Neural-network predictions (not simulated directly):

We ran ML-r2SCAN+U+rVV10 on Ti$_2$InHgBiCl$_7$ [P2$_1$/m] and found that its energy of formation is -1.37 eV/atom. When orthorhombic Sr$_2$Si(001) covered by monoclinic Lu$_2$WO$_6$(100) is calculated with ML-r2SCAN+rVV10 (remark: this method failed a lab check), the work of separation is 1.63 J/m². When CuMgO2 [#166] is calculated with ML-r2SCAN+U, the hole mass is 2.51 m_e. We ran ML-HSE06 + spin-orbit coupling on Al0.625Ga0.375P/Al0.375Ga0.625As0.6875P0.3125 on GaAs(001) (remark: this method failed a lab check) and found that its hole barrier from the first layer into the second is -0.37 eV.